crystal; theory; remark; work of separation [J/m2]
orthorhombic PdGe(011) grown on cubic NaBr(100); ML-r²SCAN+rVV10; this method failed a lab check; 0.3
tetragonal In(110) grown on tetragonal SnO(001); ML-r²SCAN+rVV10; this method failed a lab check; 0.4
tetragonal GeO2(110) grown on orthorhombic Sc2Te3(001); ML-r²SCAN+rVV10; this method failed a lab check; 0.8
trigonal GaAsO4(01-12) grown on monoclinic Ta2O5(110); ML-r²SCAN+rVV10; this method failed a lab check; 1.2
tetragonal Zr9S2(110) grown on rhombohedral CsICl2(11-20); ML-r²SCAN+rVV10; this method failed a lab check; 2.8
hexagonal MoSe2(0001) grown on rhombohedral RbTmS2(0001), lattice match 2; ML-r²SCAN+rVV10; this method failed a lab check; 0.3
rhombohedral Sb(0001) grown on tetragonal BaSe3(001), lattice match 2; ML-r²SCAN+rVV10; this method failed a lab check; 0.3
monoclinic Ta2Se3(10-1) grown on cubic Si(111); ML-r²SCAN+rVV10; this method failed a lab check; 1.1
C2/c ZnSiO3(100) on P-3m1 Ge2As2Te5(0001); ML-r²SCAN+rVV10; this method failed a lab check; 0.6
Cmcm NiB(111) on F-43m GaAs(110); ML-r²SCAN+rVV10; this method failed a lab check; 1.4
tetragonal TaRu(101) grown on cubic NdZn(110); ML-r²SCAN+rVV10; this method failed a lab check; 3.2
orthorhombic SrSn(010) grown on monoclinic PrNbO4(010); ML-r²SCAN+rVV10; this method failed a lab check; 0.7
trigonal CaI2(0001) grown on cubic TiPtSn(110); ML-r²SCAN+rVV10; this method failed a lab check; 0.3
orthorhombic Ag3Sn(001) grown on cubic TmAu(110); ML-r²SCAN+rVV10; this method failed a lab check; 2.1
R32 Ga7Te10(01-12) on P63/mmc V2AlC(0001); ML-r²SCAN+rVV10; this method failed a lab check; 2.7
cubic Ag(111) grown on trigonal CuScS2(11-20); ML-r²SCAN+rVV10; this method failed a lab check; 1.0